Reminder to self: ML-estimated χ of Li2CdSiSe4 = 4.09 eV.